| Crystal | Space group | Case | Theory | Remark | Result |
|---|---|---|---|---|---|
| amorphous Hf69Mo31 oxide | - | - | ML-r2SCAN | a learned potential made the glass | total dielectric constant (electronic + ionic) 17 |
| (001) Y2MnNiGe4 surface | Amm2, no. 38 | - | ML-r2SCAN | - | surface energy σ 1.1 J/m² |
| InGaAs2(001) contacted by Ca2N | - | - | ML-r2SCAN with HSE06 band edges | this method failed a lab check | φBn -0.3 eV |
| ordered GaSe3.5S3.5 | F222, no. 22 | - | ML-HSE06 | - | predicted band gap Eg 2.3 eV |
| MgMnIn4S8 | P6_3cm, no. 185 | Mg and Mn on each other's sites, charge: 0 | ML-r2SCAN | - | energy required to interchange two atoms on nearby lattice sites -0.2 eV |
| (110) Zr3ScTi6Zn3Mo3 surface | P4/mmm, no. 123 | - | ML-r2SCAN | - | WF 4.1 eV |
| ordered Zr0.5Ti0.5 | Pmma, no. 51 | - | ML-r2SCAN | - | predicted band gap Eg 0.0 eV |
| Pb0.5Ca0.5HfO3/Pb0.5Sr0.5HfO3 heterostructure, (001) orientation, at the in-plane lattice constant of BaZr0.75Hf0.25O3 | - | - | an ML model of a dielectric-dependent hybrid with spin–orbit coupling | this method failed a lab check | band offset CBM(Sr0.5Pb0.5HfO3) − CBM(Ca0.5Pb0.5HfO3) -0.2 eV |
| VNi2 on AlN(10-10) | - | - | ML-r2SCAN with HSE06 band edges | this method failed a lab check | φBn 2.8 eV |
| hexagonal InN(10-10)/monoclinic ZrO2(11-1) stack | - | - | ML-r2SCAN+rVV10 with HSE06 band edges | - | band offset VBM(InN) − VBM(ZrO2) 1.8 eV |
| Rb8Zn11GeS16 | C2, no. 5 | - | ML-r2SCAN | without LO-TO splitting | highest optical phonon frequency at Γ 377 cm-1 |
| Ge0.28125Si0.71875/AlSb0.125P0.875 heterostructure, (110) orientation, at the in-plane lattice constant of Si | - | - | ML-HSE06 with spin–orbit coupling | this method failed a lab check | band offset VBM(Si0.71875Ge0.28125) − VBM(AlP0.875Sb0.125) 0.5 eV |
| Rh(001) on HfGeO4(001) (scheelite structure) | - | - | ML-r2SCAN+rVV10 with HSE06 band edges | - | φBn 2.4 eV |
| InMo3Se4 | P-1, no. 2 | - | ML-r2SCAN | - | direction-averaged coefficient of linear thermal expansion (CLTE) at room temperature 15 ppm/K |
| (111) Hf2NbBi surface | P4_2/mmc, no. 131 | - | ML-r2SCAN | - | WF 3.7 eV |
| ZnPd3Cl8 | Cmmm, no. 65 | - | ML-r2SCAN+rVV10 | - | predicted band gap Eg 1.1 eV |